Estimated by a model fitted to DFT

Within ML-r²SCAN+rVV10, a film of cubic strontium oxide (100) on cubic barium selenide (100) is found to have a separation work of 0.4 J m⁻².

I4/mmm TiGa3(001) on P21/m Ir4Si5(001) was studied in ML-r²SCAN+rVV10, where its separation work equals 3.5 J m⁻².

Within ML-r²SCAN+rVV10, a film of tetragonal TaMoN(001) on tetragonal barium calcium tungstate (110) (remark: this method failed a lab check: work of separation) is found to have a separation work of 2 J m⁻².

Within ML-r²SCAN+rVV10, C2/m BiSe2(10-1) on I4/mmm PbF4(001) is found to have a separation work of 1.9 J m⁻².

Within ML-r²SCAN+rVV10, a film of monoclinic lutetium niobate (110) on orthorhombic silver thiophosphate (100) is found to have a separation work of 0.7 J m⁻².

Within ML-r²SCAN+rVV10, Pnma PtGe(001) on I-42d AgAlTe2(101) (remark: this method failed a lab check: work of separation) is found to have a separation work of 1 J m⁻².

a film of β-W(111) on trigonal GST(0001) was studied in ML-r²SCAN+rVV10 (remark: this method failed a lab check: work of separation), where its separation work equals 3.1 J m⁻².

Within ML-r²SCAN+rVV10, P63/mmc Pm(0001) on Pm-3m SrMg(100) is found to have a separation work of 1.5 J m⁻².

a film of palladium(001) on Al-terminated aluminum diboride (0001) was studied in ML-r²SCAN+rVV10 (remark: this method has passed no lab check, and failed one on pairs that react), where its ideal work of separation (W_sep) equals 5.4 J m⁻².

Within ML-r²SCAN+rVV10, a film of trigonal ThCu2P2(10-11) on rhombohedral calcium hexafluoroplatinate (01-12) is found to have a separation work of 1.6 J m⁻².

Within ML-r²SCAN+rVV10, a film of tetragonal strontium tungstate (001) on orthorhombic molybdenum trioxide (100) is found to have a separation work of 0.5 J m⁻².

Within ML-r²SCAN+rVV10, a film of cubic Sr3SnO(100) on tetragonal hafnium oxide (001) (remark: this method failed a lab check: work of separation) is found to have a separation work of 1.9 J m⁻².